Values estimated by a neural network for possibly hypothetical materials.

ML-DFT-r2SCAN run on Ta4Nb5Mo in P4/mmm finished: bulk modulus B0 = 194 GPa
ML-DFT-r2SCAN run on O-phase Ti2NbAl (100) finished: workfunction = 4.20 eV
ML-r2SCAN+U run on ZnCrF5 (001) in C2/c finished: E_surf = 0.64 J m⁻²
ML-DFT-r2SCAN run on SiP3Ru12 in P1 finished: shear elastic modulus = 127 GPa
ML-DFT-r2SCAN run on Pd2Zn2As in P4/mbm finished: plasma frequency ωp = 5.30 eV
ML-DFT-r2SCAN run on amorphous Si95Rh5 oxide (remark: a learned potential made the glass) finished: formation energy E_f = -2.86 eV atom⁻¹
ML-DFT-PBEsol run on CeCoIn4 in Pmma finished: shear elastic modulus = 42.9 GPa
ML-HSE06 + spin-orbit coupling run on interface of In0.8125Ga0.1875As0.5P0.5 with In0.125Al0.875As0.125P0.875 grown on GaAs(001) (remark: this method failed a lab check) finished: valence band offset Ev(first layer) − Ev(second layer) = 0.77 eV
ML-DFT-r2SCAN run on Zr2Mo2Ti3 (111) in P4/mmm finished: workfunction = 3.86 eV
ML-r2SCAN with HSE06 band edges run on K2Cr3O10 in P21/c, Na_K (remark: further charges may be stable) finished: (0/−) charge transition level above the VBM = 3.67 eV
ML-DFT-r2SCAN run on GdMnHf4 (100) in Cmcm finished: E_surf = 1.58 J m⁻²
ML-r2SCAN+rVV10 run on YGe(111) on monoclinic Al2O3(100), lattice match 2 (remark: this method failed a lab check) finished: separation work = 0.58 J m⁻²
ML-DFT-r2SCAN run on 40La2O3–38Ta2O5–22Al2O3 glass (mol%) (remark: a learned potential made the glass) finished: formation energy E_f = -3.31 eV atom⁻¹
an ML model of a learned potential run on 33.3Al2O3–48.5SiO2–18.2La2O3 glass (mol%) finished: density ρ = 3.65 g/cm³
ML-DFT-HSE06 run on Be10ZnHgTe8Se4 in P21/m finished: estimated bandgap = 2.18 eV
ML-r2SCAN+rVV10 run on Nb3Mo3AlMg in R3, (10-11) surface finished: E_surf = 2.57 J m⁻²